At the ML-r²SCAN+rVV10 level, a neutral silver vacancy defect in tetragonal Ag3PTe4 [I-42m] (Ag-rich growth conditions) shows a formation enthalpy of 0.11 eV.
According to ML-r²SCAN+rVV10, monolayer MoTe2/CoSi2 (111) has a work of adhesion W_adh for rigid separation of 0.42 J m-2.